Tb3Cu3Bi4 [I-43d] | ML-DFT-r2SCAN (remark: 4f levels left out) | predicted derivative of the band gap with respect to ln V -0.37 eV
monoclinic MgH2S4O14 [P21/c, #14] | ML-r2SCAN+rVV10 | predicted derivative of the band gap with respect to ln V -2.01 eV
BaScAuS3 [Cmcm] | ML-DFT-r2SCAN | predicted derivative of the band gap with respect to ln V 0.74 eV
triclinic C16H17IO3 [P-1, #2] | ML-r2SCAN+rVV10 | predicted derivative of the band gap with respect to ln V 1.19 eV
rhombohedral MgV3Se6Te24 [R3, #146] | ML-r2SCAN+U | predicted derivative of the band gap with respect to ln V 1.37 eV
hexagonal Sr3Ba3Sb2N2 [P63/mmc, #194] | ML-r2SCAN+rVV10 | predicted derivative of the band gap with respect to ln V 2.27 eV
monoclinic Ti2GaGdO7 [P21/c, #14] | ML-DFT-r2SCAN | predicted derivative of the band gap with respect to ln V -1.71 eV
tetragonal AlAgSiO4 [I-4, #82] | ML-r2SCAN+U | predicted derivative of the band gap with respect to ln V 0.23 eV
AgNb(PO4)2 [C2/m] | ML-DFT-r2SCAN | predicted derivative of the band gap with respect to ln V 2.18 eV
CaDyFe4O7 [P21] | ML-r2SCAN+U (remark: 4f levels left out) | predicted derivative of the band gap with respect to ln V 1.35 eV
monoclinic AgMnSe2O8 [C2/m, #12] | ML-r2SCAN+U | predicted derivative of the band gap with respect to ln V 0.59 eV
orthorhombic OsAsP [Pmn21, #31] | ML-DFT-r2SCAN | predicted derivative of the band gap with respect to ln V -0.50 eV
trigonal TaRaSbO6 [P-31c, #163] | ML-DFT-r2SCAN | predicted derivative of the band gap with respect to ln V -1.47 eV
rhombohedral NiZnIn2O6 [R-3, #148] | ML-r2SCAN+U | predicted derivative of the band gap with respect to ln V -1.20 eV
tetragonal RuSnCrO6 [P42nm, #102] | ML-r2SCAN+U | predicted derivative of the band gap with respect to ln V 1.22 eV
monoclinic CrFeYCaO6 [Pc, #7] | ML-r2SCAN+U | predicted derivative of the band gap with respect to ln V 0.72 eV
triclinic Sn2Ag10SrF24 [P1, #1] | ML-DFT-r2SCAN | predicted derivative of the band gap with respect to ln V 0.34 eV
triclinic Ti4MnNiZnMgO12 [P1, #1] | ML-r2SCAN+U | predicted derivative of the band gap with respect to ln V 3.15 eV
Sr3Ge6O9N4 [P3] | ML-DFT-r2SCAN | predicted derivative of the band gap with respect to ln V -3.93 eV
scheelite-type LaAsO4 | ML-DFT-r2SCAN | predicted derivative of the band gap with respect to ln V -5.52 eV
tetragonal TaYSr2O6 [I4/m, #87] | ML-DFT-r2SCAN | predicted derivative of the band gap with respect to ln V -2.92 eV
triclinic CdN4H10S2O8 [P-1, #2] | ML-r2SCAN+rVV10 | predicted derivative of the band gap with respect to ln V -3.53 eV
tetragonal LaNaK2As6 [I4/mmm, #139] | ML-r2SCAN+U | predicted derivative of the band gap with respect to ln V 0.91 eV
monoclinic NiP2O6 [C2, #5] | ML-r2SCAN+rVV10 | predicted derivative of the band gap with respect to ln V -1.27 eV